Estimates, from a fitted model

Columns: ML-estimated bandgap [eV]; ML-estimated formation enthalpy [eV/atom]; ML-estimated thermal conductivity [W/mK]; ML-estimated Debye temperature [K]
Ti0.6Sb0.4O2: 2.99, -2.60, 5.5, 593
Cu3S4Sb0.9Si0.1: 0.97, -0.32, 2.76, 304
Na4Mg0.96Cd0.04Ge2Se6: 2.53, -1.04, 0.70, 217
Li2Nd2Ti3O10: 3.53, -3.33, 1.91, 538
Cr2S2.55O0.45 (R-3): 1.00, -1.04, 3.67, 399
Rb2MoSe4: 1.77, -0.90, 0.90, 133
Sr0.8Ba0.2PdTeO6: 1.96, -1.54, 4.02, 347
Ba2GaAgS4: 2.71, -1.57, 0.94, 238
Ba0.95Mg0.05O: 4.16, -2.86, 1.46, 286
CuPdPt2O6: 1.15, -0.68, 9.7, 321
CaCuDyS3: 2.49, -1.89, 1.64, 302
KSnNO5: 3.83, -1.21, 1.58, 328
Ba2Sb0.17As1.83S5: 2.09, -1.24, 0.73, 216
MoS0.11Se1.89: 1.53, -0.80, 22.6, 260
Ba0.95H2Sr0.05: 3.57, -0.63, 2.57, 246
BaZn0.8Cd1.2As2 (#164): 0.71, -0.74, 2.03, 246
Zn0.93Al0.07O: 3.42, -1.93, 15.4, 443
V2AgO5: 1.57, -2.01, 1.88, 355
LiYbS2 (#166): 2.71, -2.04, 2.60, 303
Cu3AgBa2O6: 0.89, -1.47, 2.23, 288
KCu2O2: 2.00, -1.07, 1.93, 281
Rb0.8Cs0.2Br: 6.77, -2.04, 1.23, 134
Sn0.096Zn1.04Si0.48Cu2.1Ge0.384Se4: 1.57, -0.48, 1.92, 265
KSc(SiO3)2 (#15): 6.62, -3.28, 4.91, 618
K0.96Ni0.04F: 6.80, -2.87, 3.26, 333
YErV2Fe2O10: 1.34, -2.77, 2.71, 492
Ba3CdNb2O9: 3.71, -2.99, 1.95, 385
KSm2Ag3Te5: 1.17, -0.99, 0.59, 170
K3Ta0.2W1.8Cl9: 1.86, -1.62, 0.91, 165
MgGa2Te4: 1.80, -0.60, 2.15, 194
RbYAs2O7: 5.00, -2.28, 2.04, 331
Ga0.5Y0.5N: 3.23, -1.22, 8.5, 461